Surrogate-model predictions for possibly hypothetical materials (not calculations).

hexagonal MoN(10-10) grown on cubic LuRh2(100) / ML-r2SCAN+rVV10 (remark: this method failed a lab check) / work of separation: 3.7 J/m²
germanium dibromide (P-3m1), T/K = 300 / ML-r2SCAN+U+rVV10 / isotopically pure lattice thermal conductivity: 1.5 W/(m K)